Exercise 4. Use the fact that the ML-estimated transverse sound velocity of Ge3S is 2.7 km s⁻¹.
Exercise 4. Use the fact that the ML-estimated bandgap of Rb2PdSe2 is 1.62 electronvolts.